Surrogate-model predictions

[ML-estimated HSE06] alpha-Al2O3 (space group R-3c), I on O's site next to Zn on Al's site (remark: shallow levels aren't counted): 0/-2 charge-state transition energy above the VBM = 7.73 eV